SrZrTeO6 (P-31c, #163) was studied in ML-DFT (r2SCAN), where its c-axis hole effective mass equals 5.5 m₀.

LaSbS3 (P4_2/mnm, #136) was studied in ML-r²SCAN+rVV10, where its c-axis hole effective mass equals 1.52 m₀.

Within ML-DFT (r2SCAN), Cs2TlAsS4 (I-42m) is found to have a c-axis hole effective mass of 2.64 m₀.

Ca2HBr2F (P-4m2, #115) was studied in ML-r²SCAN+rVV10, where its c-axis hole effective mass equals 2.20 m₀.

Within ML-DFT (r2SCAN), AsO(PO4) (Pnma, #62) is found to have a c-axis hole effective mass of 6.2 m₀.

C12H2Cl8N2 (P2_1/c, #14) was studied in ML-r²SCAN+rVV10, where its c-axis hole effective mass equals 4.7 m₀.

Within ML-r²SCAN+rVV10, Ba2LaScTe5 (Cmc21) is found to have a c-axis hole effective mass of 0.80 m₀.

Cs2SrU3S8 (R3m, #160) was studied in ML-r²SCAN+rVV10, where its c-axis hole effective mass equals 29.0 m₀.

Within ML-DFT (r2SCAN), RbH3Cl4 (R-3c, #167) is found to have a c-axis hole effective mass of 9.3 m₀.

Within ML-r²SCAN+rVV10, Bi2ScS4Br (C2/m, #12) is found to have a c-axis hole effective mass of 0.85 m₀.

Within ML-DFT (r2SCAN), CsErNb6Cl18 (P-31c, #163) is found to have a c-axis hole effective mass of 5.1 m₀.

SrCa8Bi3Sb3 (R-3, #148) was studied in ML-r²SCAN+rVV10, where its c-axis hole effective mass equals 0.230 m₀.

SF4 (C2/c) was studied in ML-r²SCAN+rVV10, where its c-axis hole effective mass equals 3.9 m₀.

Na3KSn2O8 (P-3m1) was studied in ML-DFT (r2SCAN), where its c-axis hole effective mass equals 8.7 m₀.

Rb2TcAt4Cl2 (C2/m, #12) was studied in ML-r²SCAN+rVV10, where its c-axis hole effective mass equals 1.16 m₀.

Rb2K3NaI6 (C2/m, #12) was studied in ML-r²SCAN+rVV10, where its c-axis hole effective mass equals 2.67 m₀.

Within ML-r²SCAN+U+rVV10, KAgFeBr5 (C2/c, #15) is found to have a c-axis hole effective mass of 2.02 m₀.

Within ML-DFT (r2SCAN), K4Tl3InO8 (R-3m, #166) is found to have a c-axis hole effective mass of 5.8 m₀.

Within ML-r²SCAN+rVV10, LiTlSn2Cl6 (R3, #146) is found to have a c-axis hole effective mass of 2.70 m₀.

Within ML-DFT (r2SCAN), AgLuW2O8 (P-3m1, #164) is found to have a c-axis hole effective mass of 10.5 m₀.

Within ML-r²SCAN+rVV10, NbC2H6SeBr5 (Cmc2_1, #36) is found to have a c-axis hole effective mass of 1.88 m₀.

Within ML-r²SCAN+rVV10, Rb2KLuSb2 (Ibam, #72) is found to have a c-axis hole effective mass of 0.55 m₀.

Within ML-r²SCAN+rVV10, K2ZnSnSe4 (I-42m, #121) is found to have a c-axis hole effective mass of 1.52 m₀.

Within ML-r²SCAN+U, MgV2O4 (P-1, #2) is found to have a c-axis hole effective mass of 6.4 m₀.

Within ML-DFT (r2SCAN), RbTl(SH)2 (I4/m) is found to have a c-axis hole effective mass of 0.82 m₀.

Within ML-DFT (r2SCAN), SrIn2S4 (Fddd, #70) is found to have a c-axis hole effective mass of 1.47 m₀.

Li3Zn2SbO6 (C2/m) was studied in ML-DFT (r2SCAN), where its c-axis hole effective mass equals 3.6 m₀.

Within ML-r²SCAN+U, La4TaAsO8 (Cmmm, #65) is found to have a c-axis hole effective mass of 1.16 m₀.

Within ML-r²SCAN+rVV10, Ba2GdAlTe5 (Cmc2_1, #36) is found to have a c-axis hole effective mass of 1.90 m₀.

Within ML-DFT (r2SCAN), KLiNb2O6 (R-3c, #167) is found to have a c-axis hole effective mass of 2.96 m₀.

Within ML-DFT (r2SCAN), BaAgF4 (C2/c, #15) is found to have a c-axis hole effective mass of 7.5 m₀.

Within ML-DFT (r2SCAN), Cs2K2V3In3O13 (Iba2) is found to have a c-axis hole effective mass of 9.1 m₀.